Predictions of a model fitted to DFT for real and hypothetical materials (not first-principles results).

crystal	symmetry	functional	hole mass [m_e]
yttrium oxyiodide (YOI)	P4/nmm, #129	ML-r2SCAN+rVV10	0.9
C₃H₈N₂S₂	P2₁/c, #14	ML-r2SCAN+rVV10	6
RbInI3	C2/c	ML-r2SCAN+U+rVV10	1.9
Sr₃Po₂SI₃	Cc, #9	ML-r2SCAN+rVV10	1.2